A neutral oxygen-site vacancy (V_O) in CaLa₄O₇ (space group P1̄) (O-rich chemical potentials) was studied in ML-r2SCAN, where its ΔE_f equals 6.5 eV.